Estimated by a model fitted to DFT

With estimated r²SCAN+rVV10, we obtain for cubic rubidium fluoride (100) on top of cubic gallium phosphide (110) a work of separation W_sep of 0.23 J/m2.
With estimated r²SCAN+rVV10, we obtain for orthorhombic strontium carbonate (101) on top of monoclinic tantalum oxynitride (100) a work of separation W_sep of 1.09 J/m2.
Calculations on platinum(111) deposited on W5Si3-structured pentamolybdenum trisilicide (101) with estimated r²SCAN+rVV10 (remark: this method has passed no lab check, and failed one on pairs that react) yield a work of separation W_sep of 4.71 J/m2.
With estimated r²SCAN+rVV10, we obtain for Im-3m Nb(100) on I4/mcm Cr5B3(001) a work of separation W_sep of 4.96 J/m2.
With estimated r²SCAN+rVV10, we obtain for niobium(110) deposited on Si-ended A15-structured trivanadium silicide (111) (remark: this method has passed no lab check, and failed one on pairs that react) a work of separation W_sep of 4.38 J/m2.
With estimated r²SCAN+rVV10, we obtain for D019 trititanium aluminide (10-10) on top of cubic cobalt(II,III) oxide (100) (remark: this method failed a lab check: work of separation) a work of separation W_sep of 6.29 J/m2.
Calculations on MAX-phase Zr2InN(0001) on top of rhombohedral B13C2(0001) with estimated r²SCAN+rVV10 yield a work of separation W_sep of 5.16 J/m2.
With estimated r²SCAN+rVV10, we obtain for hexagonal Pd2Ge(10-10) on top of monoclinic HgCdO2(11-1) (remark: this method failed a lab check: work of separation) a work of separation W_sep of 1.88 J/m2.